Surrogate-model predictions

formula; theory; remark; interfacial work of separation [J m-2]
tetragonal MoO2(101) covered by trigonal Ti6O(0001); ML-estimated r2SCAN+rVV10; -; 5.14
cubic BaNbO3(110) covered by cubic Nb3Ge(110); ML-estimated r2SCAN+rVV10; -; 2.11
P63/mcm Zr5Si3(10-10) on R-3m Y2C(10-14); ML-estimated r2SCAN+rVV10; -; 2.23
Pnma Ni2Ge(100) on Pm-3m CoAl(110); ML-estimated r2SCAN+rVV10; -; 3.34
cubic LuRh2(111) covered by cubic V(100); ML-estimated r2SCAN+rVV10; -; 5.12
P6422 TaSi2(0001) on Fm-3m ThN(111); ML-estimated r2SCAN+rVV10; -; 3.4
orthorhombic TaB(010) covered by orthorhombic WP2(010); ML-estimated r2SCAN+rVV10; -; 3.91
orthorhombic P2O5(100) covered by cubic Au(111); ML-estimated r2SCAN+rVV10; this method failed a lab check: work of separation; 0.2